# Output of a DFT surrogate for known or invented materials

CuScCr4Se8 (space group F-43m) by ML-r²SCAN+U and HSE06 → largest clamped film e31f 0.075 C/m²
Sn3Zn3(TeO6)(AsO4)2 (space group P321) by ML-DFT-r2SCAN → largest clamped film e31f 0.70 C/m²
Zr2Ni2AlSb (space group I-42d) by ML-DFT-r2SCAN → largest clamped film e31f 0.209 C/m²
K4As8PdPbO24 (space group I-4) by ML-DFT-r2SCAN → largest clamped film e31f 0.56 C/m²
Rb4PbV5O15Br (space group P4) by ML-DFT-r2SCAN → largest clamped film e31f 0.335 C/m²
SrYb2S4 (space group I-42d) by ML-r²SCAN+rVV10 and r²SCAN → largest clamped film e31f 0.40 C/m²
CaB2S4 (space group Cc) by ML-DFT-r2SCAN → largest clamped film e31f 0.72 C/m²
NiScTeO6 (space group P42nm) by ML-PBEsol+U → largest clamped film e31f 0.99 C/m²
BaCa3Cu2O6 (space group Cm) by ML-r²SCAN and HSE06 → largest clamped film e31f 0.280 C/m²
Sr3SnSe2S2 (space group Cm) by ML-r²SCAN+rVV10 and r²SCAN → largest clamped film e31f 0.46 C/m²
GeAs4O7 (space group Pmn2_1) by ML-DFT-r2SCAN → largest clamped film e31f 0.301 C/m²
Cu2HgSiSe2S2 (space group Fmm2) by ML-DFT-r2SCAN → largest clamped film e31f 0.57 C/m²
MgCdS2 (space group R3m) by ML-DFT-r2SCAN → largest clamped film e31f 0.342 C/m²
CoPaO4 (space group I4_1md) by ML-r²SCAN+U and HSE06 → largest clamped film e31f 0.76 C/m²
BaAg2SnSe2S2 (space group C2) by ML-r²SCAN+rVV10 and r²SCAN → largest clamped film e31f 0.240 C/m²
Li2HgSiSe2S2 (space group Fmm2) by ML-DFT-r2SCAN → largest clamped film e31f 0.43 C/m²
SrGe3S4 (space group Pm) by ML-r²SCAN+rVV10 and PBEsol+U → largest clamped film e31f 0.50 C/m²
Sr4SbAsO (space group I4mm) by ML-r²SCAN+rVV10 and r²SCAN → largest clamped film e31f 0.344 C/m²
Tm3Br3Sb4 (space group I-43d) by ML-r²SCAN+rVV10 and r²SCAN → largest clamped film e31f 0.62 C/m²
Al4In3Sb2As5 (space group P-42m) by ML-r²SCAN+rVV10 and r²SCAN → largest clamped film e31f 0.081 C/m²
MgSiSb2 (space group I-42d) by ML-r²SCAN+rVV10 and r²SCAN → largest clamped film e31f 0.078 C/m²
NaAl3O5 (space group Pna2_1) by ML-DFT-r2SCAN → largest clamped film e31f 0.56 C/m²
CsHN7 (space group P2_12_12_1) by ML-DFT-r2SCAN → largest clamped film e31f 0.067 C/m²
Ca4Mg3F14 (space group P-62m) by ML-DFT-r2SCAN → largest clamped film e31f 0.87 C/m²
YSbO4 (space group Pnc2) by ML-DFT-r2SCAN → largest clamped film e31f 0.85 C/m²
Mg2Ti2CuNiO8 (space group P21) by ML-DFT-r2SCAN → largest clamped film e31f 0.267 C/m²
SrHgGeSe4 (space group Ama2) by ML-r²SCAN+rVV10 and r²SCAN → largest clamped film e31f 0.216 C/m²
Hg2SiO4 (space group I-42d) by ML-DFT-r2SCAN → largest clamped film e31f 0.59 C/m²
AgSiAsS (space group R3m) by ML-DFT-r2SCAN → largest clamped film e31f 0.195 C/m²
SmThF7 (space group P2_1) by ML-DFT-r2SCAN → largest clamped film e31f 0.335 C/m²
Zr3GeO8 (space group I-42m) by ML-DFT-r2SCAN → largest clamped film e31f 5.5 C/m²
Ra2W3O8 (space group Cm) by ML-r²SCAN+U → largest clamped film e31f 0.67 C/m²